- YNiO4 in I4_1/amd, temp. 300 K: ML-r²SCAN+U kL (no isotope scattering) 11.3 W m⁻¹ K⁻¹